Ba4Bi2S (Cmce) by ML-r2SCAN+rVV10 → electron mass (along c) 0.29 m_e
C12H4F6 (C2/c) by ML-r2SCAN+rVV10 → electron mass (along c) 2.81 m_e
BaMnNb4O12 (Cmmm) by ML-r2SCAN+U → electron mass (along c) 0.69 m_e
BaCu4TiO(AsO4)4 (P4212) by ML-r2SCAN → electron mass (along c) 13.8 m_e
Ra2TeS5 (Cm) by ML-r2SCAN+rVV10 → electron mass (along c) 0.50 m_e
Ni2Sb3Se3O16 (Cm) by ML-r2SCAN+U → electron mass (along c) 4.9 m_e
RbAlI3 (P21/c) by ML-r2SCAN+rVV10 → electron mass (along c) 1.30 m_e
Na2BaSrBr6 (R3) by ML-r2SCAN+rVV10 → electron mass (along c) 0.39 m_e
La2GeBrCl (P3m1) by ML-r2SCAN+rVV10 → electron mass (along c) 0.96 m_e
GaPuF6 (R-3m) by ML-r2SCAN → electron mass (along c) 10.3 m_e
Li4BeAl6SiO8N4 (Pmn21) by ML-r2SCAN → electron mass (along c) 0.47 m_e
La3BSe6 (Cmc21) by ML-r2SCAN+rVV10 → electron mass (along c) 1.51 m_e